Estimates, from a fitted model

# ML-estimated volume per atom [Å³]; ML-estimated linear thermal expansion coefficient [10⁻⁶ K⁻¹]
CsSbC2F8 is 16.8 33.1
AlSbPt is 19.8 9.8
C4H6AsAuN2F6 is 11.9 28.2
H12Se3SI4N2 is 18.0 29.1
Al2IN3 is 16.0 10.9
Na2TeMo2O9 is 14.0 21.5
Bi5As9S18 is 24 19.7
Br2F4Si7 is 20 19.1
SrGe6Cu4.2Ni2.8 is 15.1 15.3
K2NaAl(CN)6 is 19.8 25.8
Mn8.82Nb2V0.18Ge8 is 14.1 13.5
BaIr2Ge2 is 21 10.5
SrMnP2Ag2O8 is 13.0 12.7
Cs2La2CdGeSe6 is 33 19.6
NaDyTa4O12 is 12.1 6.8
Ca2Sb2O6.94N0.06 is 12.4 9.7
SrSm2Sc2O7 is 13.5 9.4
YGeMg (P6_3mc) is 22 13.8
Yb0.98Dy0.02Cd4B3O10 is 11.8 6.6
Ba8CaCu4Re3O24 is 13.6 12.0
Li2GaSb2 is 23 19.7
Rb5Nb2GaCl18 is 29 35.9
Rb2B12Se8I12O17 is 24 23.1
Cs5AlC2H6F4 is 19.6 28.9
K4AgBi3Te6Se is 35 25.1
ErCrO2.4S0.6 is 12.4 8.6
MnSiSr is 24 14.0
SrAlCl5 is 27 24.7
KYbPdRuS5 is 21 15.6
SmGa2Rh2 is 17.9 11.0
Mn2Ga4Ge5O18 is 13.8 3.2
Sm3TaO7 is 13.9 9.1